crystal  symmetry  functional  α at 589 nm (direct transitions only) [per μm]
MnO₂Sr  P4/mmm  ML-r2SCAN+U shifted to the HSE06 gap  0.0
La₂MgO₄  Cm  ML-r2SCAN shifted to the HSE06 gap  0.0
AgCrGeS₃  Cmcm  ML-r2SCAN shifted to the HSE06 gap  10.1
Bi₂Ca₂O₅  Ima2  ML-r2SCAN shifted to the HSE06 gap with spin–orbit coupling  0.1
Dy₂OSe₂  Pnma  ML-r2SCAN shifted to the HSE06 gap  0.0
Ba2SrLi3Er3Se9  P4mm  ML-r2SCAN shifted to the HSE06 gap  0.0
AgK₅Sb₂  R3̄m  ML-r2SCAN+rVV10 shifted to the HSE06 gap  2.0
Cs2MgPuO6  Fm-3m  ML-r2SCAN shifted to the HSE06 gap  0.1
C₁₀H₁₃N₃O₇  P2₁  ML-r2SCAN+rVV10 shifted to the HSE06 gap  0.0
B₂SSe₂Te₃Tl₄  Cmc2₁  ML-r2SCAN shifted to the HSE06 gap  5.8
FeO₆Sc₃  R3̄  ML-r2SCAN+U shifted to the HSE06 gap  0.0
Br₃CrOW  Cm  ML-r2SCAN+U shifted to the HSE06 gap  1.6